# Surrogate-model predictions for possibly hypothetical materials

When Pm-3m Pd3Sn (111) on top of Im-3m Mo (111) is calculated with ML-r²SCAN+rVV10 (remark: this method failed a lab check), the separation work is 3.47 J m⁻².

We ran ML-r²SCAN with HSE06 band edges on W on Nb's site in SrLu2Nb2O9 (space group Cmc21) (remark: further charges may be stable) and found that its (0/+1) defect level above the top of the valence band is 3.73 eV.

We ran ML-r²SCAN+rVV10 with HSE06 band edges on Fm-3m Ag(110) on P63/mmc MoTe2(0001) (remark: this method failed a lab check) and found that its φBn is 0.28 eV.

When the InxGa1−xAs (x = 0.375)–GaP1−xSbx (x = 0.375) heterointerface (substrate: GaP0.375Sb0.625(110)) is calculated with ML-HSE06 + SOC (remark: this method failed a lab check), the Ec(GaP0.625Sb0.375) - Ec(In0.375Ga0.625As) is 0.51 eV.

When HgMn4F12 (space group Immm) is calculated with ML-HSE, the predicted bandgap energy is 0.05 eV.

We ran ML-r²SCAN with HSE06 band edges on a N-for-O substitution in Pd5Sr6O15 (space group C2) (remark: further charges may be stable) and found that its (-1/0) defect level above the top of the valence band is 1.27 eV.

When non-crystalline Si0.82B0.1Al0.08OxNy (N/(N+O) = 0.49) is calculated with ML-r²SCAN+rVV10 (remark: a learned potential made the glass), the material density is 2.67 g cm⁻³.

We ran an ML model of a learned potential on non-crystalline Ge29Sb58Te13 and found that its mass density ρm is 5.73 g cm⁻³.

When bilayer Bi2S3 is calculated with ML-r²SCAN+rVV10 (remark: this method failed a lab check), the interfacial work of separation is 0.271 J m⁻².

When SbGaSe (space group Pm) is calculated with ML-r²SCAN and r²SCAN+rVV10, the static k value is 9.8.

When Mn3Cu (space group Cmcm) is calculated with ML-r²SCAN, the E_form is -0.02 eV/atom.

We ran ML-GGA-PBEsol on the (001) C12H18N8O2 surface (space group P-1) and found that its ionization energy is 5.50 eV.